Learned estimates of DFT results for known or invented materials.

| compound | method | remark | work of separation [J/m²] |
|---|---|---|---|
| β-ZrMo2O8(11-1)/tetragonal CuInSe2(101) stack | ML-r2SCAN+rVV10 | this method failed a lab check | 0.49 |